Surrogate-model predictions

Formula; Case; Method; Remark; (-/2-) defect level above the top of the valence band [eV]
alpha-quartz silicon(IV) oxide; Se-Hf pair (Se_O–Hf_Si); surrogate hybrid DFT (HSE06); shallow levels aren't counted; 7.27